Machine-learning estimates, not calculations

[surrogate r2SCAN+rVV10] InSe(0001) (P63/mmc)/monoclinic In6S7(101): ideal work of separation = 0.2 J/m²
[surrogate r2SCAN+rVV10] cubic LaB6(111)/hexagonal TiB2(0001): ideal work of separation = 4.1 J/m²
[surrogate r2SCAN+rVV10] trigonal La2O2S(01-11)/γ-Li3PO4(100): ideal work of separation = 0.6 J/m²
[surrogate r2SCAN+rVV10] orthorhombic YGe(010)/rhombohedral NaLuS2(0001) (remark: this method failed a lab check: work of separation): ideal work of separation = 0.5 J/m²
[surrogate r2SCAN+rVV10] β-Ta2N(0001)/tetragonal MgH2(101) (remark: this method failed a lab check: work of separation): ideal work of separation = 2.8 J/m²
[surrogate r2SCAN+rVV10] P4/mmm NbRu(110) on P-3m1 SrMg2As2(10-11) (remark: this method failed a lab check: work of separation): ideal work of separation = 1.7 J/m²
[surrogate r2SCAN+rVV10] body-centered cubic Na(110)/body-centered cubic Li(110): ideal work of separation = 0.7 J/m²
[surrogate r2SCAN+rVV10] hexagonal TaSi2(0001)/cubic PbF2(111) (remark: this method failed a lab check: work of separation): ideal work of separation = 1.2 J/m²